ML-HSE06+SOC gives the Si$_{0.09375}$Ge$_{0.875}$Sn$_{0.03125}$/Ge$_{0.96875}$Si$_{0.03125}$ heterojunction on In$_{0.048}$Ga$_{0.952}$As(001) (remark: this method failed a lab check) an electron barrier from the first layer into the second layer of 0.00 eV.
ML-HSE06+SOC predicts that the cadmium sulfide/Al$_{0.125}$In$_{0.875}$As heterojunction on InAs$_{0.0625}$P$_{0.9375}$(110) (remark: this method failed a lab check) has an electron barrier from the first layer into the second layer of 0.01 eV.
ML-HSE06+SOC predicts that the Mg$_{0.625}$Hg$_{0.375}$Se/Ga$_{0.4375}$In$_{0.5625}$As heterojunction on In$_{0.75}$Al$_{0.25}$P$_{0.9375}$Sb$_{0.0625}$(110) (remark: this method failed a lab check) has an electron barrier from the first layer into the second layer of -0.11 eV.
ML-HSE06+SOC predicts that In0.1875Al0.8125Sb/In0.3125Ga0.6875Sb on GaSb(001) (remark: this method failed a lab check) has an electron barrier from the first layer into the second layer of -0.56 eV.
ML-HSE06+SOC predicts that Si/GaAs on Si0.25Ge0.75(001) (remark: this method failed a lab check) has an electron barrier from the first layer into the second layer of 0.65 eV.
ML-HSE06+SOC predicts that the GaSb$_{0.5}$As$_{0.5}$/GaSb$_{0.0625}$As$_{0.9375}$ heterojunction on In$_{0.65}$Ga$_{0.35}$As(001) (remark: this method failed a lab check) has an electron barrier from the first layer into the second layer of -0.28 eV.
ML-HSE06+SOC predicts that In0.8125Al0.1875As/In0.5625Al0.4375As0.5Sb0.5 on InSb(001) (remark: this method failed a lab check) has an electron barrier from the first layer into the second layer of 0.56 eV.
ML-HSE06+SOC gives the InSb$_{0.375}$P$_{0.625}$/In$_{0.625}$Al$_{0.375}$As$_{0.8125}$Sb$_{0.1875}$ heterojunction on GaAs(001) (remark: this method failed a lab check) an electron barrier from the first layer into the second layer of 0.18 eV.
ML-HSE06+SOC predicts that In0.0625Al0.5625Ga0.375N/In0.0625Al0.625Ga0.3125N on GaN(0001) (remark: this method failed a lab check) has an electron barrier from the first layer into the second layer of 0.08 eV.
ML-HSE06+SOC predicts that the Ga$_{0.75}$In$_{0.25}$N/Al$_{0.8125}$In$_{0.1875}$N heterojunction on Al$_{0.5}$Ga$_{0.5}$N(0001) (remark: this method failed a lab check) has an electron barrier from the first layer into the second layer of 1.00 eV.
ML-HSE06+SOC predicts that the In$_{0.375}$Al$_{0.0625}$Ga$_{0.5625}$As/In$_{0.0625}$Al$_{0.375}$Ga$_{0.5625}$As$_{0.1875}$Sb$_{0.8125}$ heterojunction on InP(001) (remark: this method failed a lab check) has an electron barrier from the first layer into the second layer of 0.86 eV.
ML-HSE06+SOC gives AlP0.8125Sb0.1875/Al0.9375Ga0.0625P on GaAs(110) (remark: this method failed a lab check) an electron barrier from the first layer into the second layer of -0.03 eV.
ML-HSE06+SOC predicts that the In$_{0.1875}$Ga$_{0.8125}$As$_{0.6875}$Sb$_{0.3125}$/In$_{0.1875}$Al$_{0.8125}$As$_{0.8125}$Sb$_{0.1875}$ heterojunction on InP(110) (remark: this method failed a lab check) has an electron barrier from the first layer into the second layer of 0.65 eV.
ML-HSE06+SOC predicts that the In$_{0.375}$Ga$_{0.625}$As$_{0.4375}$P$_{0.5625}$/AlP$_{0.3125}$As$_{0.6875}$ heterojunction on InP(001) (remark: this method failed a lab check) has an electron barrier from the first layer into the second layer of 0.17 eV.
ML-HSE06+SOC gives the Ga$_{0.125}$Al$_{0.875}$P/Al$_{0.125}$Ga$_{0.875}$As$_{0.6875}$Sb$_{0.3125}$ heterojunction on GaAs(001) (remark: this method failed a lab check) an electron barrier from the first layer into the second layer of 0.47 eV.
ML-HSE06+SOC gives the Ga$_{0.5625}$In$_{0.4375}$As/Ga$_{0.875}$In$_{0.125}$As heterojunction on InP(110) (remark: this method failed a lab check) an electron barrier from the first layer into the second layer of -0.02 eV.
ML-HSE06+SOC gives the indium phosphide/Hg$_{0.25}$Cd$_{0.75}$S$_{0.4375}$Se$_{0.5625}$ heterojunction on InP(001) (remark: this method failed a lab check) an electron barrier from the first layer into the second layer of -0.55 eV.
ML-HSE06+SOC gives the Al$_{0.4375}$In$_{0.5625}$P/Ga$_{0.125}$Al$_{0.875}$As heterojunction on In$_{0.125}$Al$_{0.875}$P(001) (remark: this method failed a lab check) an electron barrier from the first layer into the second layer of -0.01 eV.
ML-HSE06+SOC gives the AlSb$_{0.5}$As$_{0.5}$/InP$_{0.9375}$As$_{0.0625}$ heterojunction on InP(001) (remark: this method failed a lab check) an electron barrier from the first layer into the second layer of -0.63 eV.
ML-HSE06+SOC predicts that In0.5Ga0.5Sb/In0.25Al0.375Ga0.375P on GaAs(001) (remark: this method failed a lab check) has an electron barrier from the first layer into the second layer of 0.26 eV.
ML-HSE06+SOC predicts that the magnesium sulfide/AlAs$_{0.3125}$P$_{0.5625}$Sb$_{0.125}$ heterojunction on Ge(001) (remark: this method failed a lab check) has an electron barrier from the first layer into the second layer of -0.44 eV.
ML-HSE06+SOC predicts that In0.25Al0.1875Ga0.5625As/GaAs0.9375Sb0.0625 on InP(001) (remark: this method failed a lab check) has an electron barrier from the first layer into the second layer of -0.10 eV.
ML-HSE06+SOC predicts that the AlSb$_{0.625}$As$_{0.375}$/In$_{0.75}$Ga$_{0.25}$As$_{0.125}$P$_{0.875}$ heterojunction on GaSb(001) (remark: this method failed a lab check) has an electron barrier from the first layer into the second layer of -0.74 eV.
ML-HSE06+SOC predicts that In0.6875Ga0.3125As/ZnSe0.25Te0.75 on InP(001) (remark: this method failed a lab check) has an electron barrier from the first layer into the second layer of 1.20 eV.